# Surrogate-model predictions for possibly hypothetical materials

| compound | symmetry | theory | second-order elastic constant C<sub>66</sub> [GPa] |
|---|---|---|---|
| C<sub>12</sub>H<sub>16</sub>ZrO<sub>2</sub>S<sub>8</sub> | P-1, No. 2 | ML-r²SCAN+rVV10 | 6.2 |
| Ga<sub>4</sub>In<sub>2</sub>Ti<sub>3</sub> | C2/m, No. 12 | ML-r2SCAN meta-GGA | 70.7 |